Properties predicted by machine learning for known or invented materials

[an ML model of a dielectric-dependent hybrid+SOC] La0.5Y0.5ScO3/SrZrO3 on KTaO3(001) (remark: this method failed a lab check): CBO (SrZrO3 − La0.5Y0.5ScO3) = -0.9 eV